Machine-learning estimates for known or invented materials (not calculations):

We ran ML-r2SCAN on NbS [Pnma] and found that its predicted band gap is 0.0 eV.